compound  symmetry  functional  lowest plasmon [eV]
V5GaZn2  I4/mcm, #140  ML-DFT-r2SCAN  17.3
HfVLu  Imma, #74  ML-DFT-r2SCAN  14.8
Ta4WMn  P4/mmm, #123  ML-DFT-r2SCAN  23.7
Ta2VOs  Fm-3m, #225  ML-DFT-r2SCAN  18.4
YRhAl5  P4/mmm  ML-DFT-r2SCAN  16.0
SrCaBi2  P-62m  ML-r2SCAN+rVV10  6.3
Sc3Mg3RhPd2  P-62m, #189  ML-DFT-r2SCAN  11.1
SrCa8La3Au4N4  R3  ML-DFT-r2SCAN  9.9
LaFeSi3  P2/m, #10  ML-DFT-r2SCAN  16.0
Dy4ZnGa12  Pca21  ML-DFT-r2SCAN  14.2
Y2TiGa3  C2/m, #12  ML-DFT-r2SCAN  14.3
SrTa6Si6Ge6C2  I-42m, #121  ML-DFT-r2SCAN  19.3
ScNiRhAl  F-43m, #216  ML-DFT-r2SCAN  15.1
Y2Si2Te  P-6m2, #187  ML-DFT-r2SCAN  15.9
BiIr2O7  Imma, #74  ML-DFT-r2SCAN  6.6
CaIn2Zn3  P4/mmm  ML-DFT-r2SCAN  11.8
Mg2ScAgC  P4/mmm, #123  ML-DFT-r2SCAN  11.6
SrAgAl2Pd  Imm2, #44  ML-DFT-r2SCAN  11.3
Zn7Si3PdRu4Rh  Imm2, #44  ML-DFT-r2SCAN  18.9
InMg2  P6_3/mmc, #194  ML-DFT-r2SCAN  11.2
Ca3PdZn8  R3m, #160  ML-DFT-r2SCAN  11.8
V2IrAu  I4_1md, #109  ML-DFT-r2SCAN  12.4
Mg3AuCd2  Cmmm, #65  ML-DFT-r2SCAN  9.6
LaYIn8CoNi  P-4, #81  ML-DFT-r2SCAN  12.1